Calculated results with some random noise added

{"compound": "monoclinic ZrO2", "space_group": "P21/c", "system": "Ti on Zr's site next to interstitial O", "method": "approximate HSE", "remark": "the host may rearrange around Ti_Zr–O_i(-3)", "binding energy for Fermi level at the conduction band minimum (energy cost of separating the pair) [eV]": -0.37}
{"compound": "4H-SiC", "space_group": "P6_3mc", "system": "P-Ti pair (P_Si–Ti_Si)", "method": "approximate HSE", "binding energy for Fermi level at the valence band maximum (energy cost of separating the pair) [eV]": 0.03}
{"compound": "beta-Si3N4", "system": "C-C pair (C_N–C_N)", "method": "approximate HSE", "binding energy for C_N′ + C_N′ → (C_N–C_N)′′ (energy cost of separating the pair) [eV]": -0.5}
{"compound": "baddeleyite-type HfO2", "system": "C-Y pair (C_O–Y_Hf)", "method": "approximate HSE", "remark": "C_O–Y_Hf(+5) has rearranged away from the named sites; C_O–Y_Hf(+5) may not be converged; the host may rearrange around C_O(+6); C_O(+6) may not be converged", "binding energy for C_O^{••••••} + Y_Hf′ → (C_O–Y_Hf)^{•••••} (energy cost of separating the pair) [eV]": 1.29}
{"compound": "alpha-quartz SiO2", "system": "B-Ge pair (B_Si–Ge_Si)", "method": "approximate HSE", "remark": "the host may rearrange around B_Si–Ge_Si(-3); some electrons of B_Si–Ge_Si(-3) may be the host's own; B_Si–Ge_Si(-3) may not be converged", "binding energy for B_Si′ + Ge_Si′ + e⁻ → (B_Si–Ge_Si)′′′ (energy cost of separating the pair) [eV]": 0.91}
{"compound": "diamond cubic Si", "space_group": "Fd-3m", "system": "Au-H pair (Au_Si–H_i)", "method": "approximate HSE", "binding energy for Au_Si′ + H_i′ → (Au_Si–H_i)′′ (energy cost of separating the pair) [eV]": 1.04}
{"compound": "wurtzite GaN", "space_group": "P6_3mc", "system": "C-Cd pair (C_Ga–Cd_Ga)", "method": "approximate HSE", "binding energy for neutral pair from neutral constituents (energy cost of separating the pair) [eV]": 3.68}
{"compound": "cubic diamond (C)", "system": "Al-B pair (Al_C–B_C)", "method": "approximate HSE", "binding energy for Al_C^{•} + B_C′ → (Al_C–B_C)^{×} (energy cost of separating the pair) [eV]": 1.94}
{"compound": "theta-Al2O3", "space_group": "C2/m", "system": "F on O's site next to a vacancy of Al", "method": "approximate HSE", "remark": "v_Al(-3) may not be converged", "binding energy for Fermi level in the middle of the gap (energy cost of separating the pair) [eV]": 2.75}
{"compound": "α-quartz GeO2", "space_group": "P3_121", "system": "germanium–oxygen divacancy (V_Ge–V_O)", "method": "approximate HSE", "remark": "v_Ge–v_O can rearrange into a lower defect; v_Ge can rearrange into a lower defect", "binding energy for V_Ge^{×} + V_O^{•} → (V_Ge–V_O)^{•} (energy cost of separating the pair) [eV]": 3.74}
{"compound": "GaSb-I", "system": "H-H pair (H_i–H_i)", "method": "approximate HSE", "remark": "the host may rearrange around H_i(-1)", "binding energy for H_i′ + H_i^{•} → (H_i–H_i)^{×} (energy cost of separating the pair) [eV]": 1.97}
{"compound": "antiferrodistortive SrTiO3", "system": "La-vacancy pair (La_Sr–V_O)", "method": "approximate HSE", "remark": "sensitive to the host's soft mode; the perfect host can distort, which the reference lacks", "binding energy for neutral pair from neutral constituents (energy cost of separating the pair) [eV]": 0.18}